Machine-learning estimates, not calculations

{"formula": "diamond cubic Si", "sg": "Fd-3m", "case": "nearest-neighbor pair of a Li interstitial and Te in place of one Si atom", "xc": "estimated HSE06", "binding energy when E_F lies at the valence band's top [eV]": -0.74}
{"formula": "monoclinic HfO2", "sg": "P21/c", "case": "one Na atom in an interstitial position with a single Be atom replacing Hf as its nearest neighbour", "xc": "ML-predicted HSE06", "charge-conserving binding energy for Be_Hf(-2) + Na_i(+1) → Be_Hf–Na_i(-1) [eV]": 1.74}